Learned estimates of DFT results for possibly hypothetical materials (not first-principles results):

At the ML-r²SCAN+rVV10 level, monolayer PdSe2 supported on Al (111) shows a unrelaxed work of separation of 2.28 J/m².
At the ML-DFT-r2SCAN level, paired Co-on-Ti and Ti-on-Co antisites in CoTi3N4 [Immm, no. 71] (charge: 0) shows an energy to exchange two nearby atoms of 1.02 eV.
According to ML-r²SCAN with HSE06 band edges, N vacancy in GaSi3C3N [C2221] (remark: further charges may be stable) has a transition level above valence band (0/-1) of 2.71 eV.
According to ML-r²SCAN with hybrid band edges, an In0.9Mg0.1O1.45 gate dielectric on 4H-SiC (remark: a learned potential made the glass; this method failed a lab check) has an electron barrier of -1.85 eV.
According to ML-HSE06 + SOC, Si0.5625Ge0.4375/Si0.75Ge0.25 on Ge0.9Sn0.1(001) (remark: this method failed a lab check) has an electron barrier from the first layer into the second of -0.16 eV.
At the ML model of a learned potential level, amorphous Si0.65Al0.35O1.52N0.21 shows a density of 2.51 g/cm³.
At the ML-DFT-HSE06 level, La on Ca's site in SrCa7Si4 [P42nm] (remark: further charges may be stable) shows a transition level above valence band (+1/0) of 0.89 eV.
At the ML-r²SCAN+rVV10 level, SrTa2O6 (001) (Pnma) on a SnO (001) (P4/nmm) substrate (remark: this method failed a lab check) shows a work of separation of 0.38 J/m².
At the ML-DFT-r2SCAN level, GaIrNiBa [R3m, no. 160] shows an estimated band gap of 0.00 eV.
At the ML-r²SCAN+rVV10 level, a neutral S monovacancy in Ca4GeS5 [P-6m2, no. 187] (under sulfur-rich conditions) shows a formation energy of 4.06 eV.
At the ML-DFT-r2SCAN level, filled skutterudite Fe4LaSb12 shows a plasma frequency of 1.32 eV.
According to ML-HSE06 + SOC, In0.375Al0.4375Ga0.1875As/In0.5Al0.5As on InP(001) (remark: this method failed a lab check) has an electron barrier from the first layer into the second of 0.06 eV.
At the ML-DFT-r2SCAN level, AuPt3Ca2Ge4 [P-4m2, no. 115] shows an estimated band gap of 0.00 eV.
At the ML-r²SCAN, quasi-harmonic to first order level, TaHfN2 [P63/mmc, no. 194] shows a mean linear thermal expansion at 300 K by r2SCAN of 6.2 10⁻⁶/K.
According to ML-r²SCAN+rVV10, the ScZn2GeO3 (110) surface [P4/nmm, no. 129] has a work function of 3.83 eV.
At the ML-r²SCAN+U and HSE06 level, NiSi2O5 [Pbcn] shows an electronic permittivity of 2.70.
At the ML-DFT-HSE06 level, CaBi2SiO6 [P42/mcm] shows an electronic permittivity of 4.75.
At the ML-DFT-r2SCAN level, Li3PuSe3 [R-3] shows an electronic permittivity by r2SCAN of 5.42.
According to ML-r²SCAN+rVV10, MgK2 [P-3m1, no. 164] has an estimated band gap of 0.00 eV.
According to ML-DFT-r2SCAN, MgNb4Ti [C2/m, no. 12] has a bulk modulus of 124 GPa.
According to ML-r²SCAN+rVV10 with HSE06 band edges, the WN (10-12) (P-6m2)/CuFeO2 (01-12) (R-3m) contact (remark: this method failed a lab check) has an electron barrier of 0.79 eV.
At the ML-DFT-r2SCAN level, the (10-1) surface plane of ScP3O9 (scandium metaphosphate) [Cc, no. 9] shows a surface energy of 1.03 J/m2.
According to ML-r²SCAN+rVV10, amorphous Si0.8B0.2O1.36N0.36 (remark: a learned potential made the glass) has a density of 2.28 g/cm³.
At the ML-DFT-r2SCAN level, LiPr2BiSbO8 [P21/c] shows a formation energy of -2.38 eV/atom.
At the ML-r²SCAN+rVV10 with HSE06 band edges level, a TlI (111) (Cmcm)/CdF2 (111) (Fm-3m) stack shows a valence offset (film less substrate) of 3.70 eV.
At the ML-r²SCAN+rVV10 level, the InCs3Sb2 (010) surface [Ibam, no. 72] shows an ionization potential of 2.17 eV.
At the ML-r²SCAN+rVV10 level, Bi5Fe3Be3Cl24 [P61, no. 169] shows a formation energy of -1.24 eV/atom.
According to ML-r²SCAN with HSE06 band edges, the Si (001)–YZn interface (remark: this method failed a lab check) has an electron barrier of 0.10 eV.
At the ML-DFT-r2SCAN level, the Ta4C3 (10-14) surface [R-3m, no. 166] shows a surface energy of 2.61 J/m2.
At the ML-DFT-r2SCAN level, GaAl3GdB3O12 [P3, no. 143] (remark: without LO-TO splitting) shows a highest zone-center phonon of 1256 cm-1.
According to ML-r²SCAN+rVV10, the Al3Sc (111)/orthorhombic perovskite-type YAlO3 (100) interface (remark: this method failed a lab check) has a work of separation of 1.36 J/m².
At the ML model of a dielectric-dependent hybrid + SOC level, the SrZrO3–Ca0.5Pb0.5Hf0.75Ti0.25O3 heterointerface, strained to CaZr0.75Ti0.25O3 (001) (remark: this method failed a lab check) shows an electron barrier from the first layer into the second of -0.89 eV.